Estimates, from a fitted model

compound | ML-estimated highest phonon frequency [cm⁻¹]
Co2Te0.1Ge0.9O4 778
Rb0.5K0.5I 100
Sr0.2Ca0.8F2 372
F 1108
CsMnV2O7 982
Nb2SB0.38C0.62 688
Br7TeNb3S 410
ZrTaSe3 270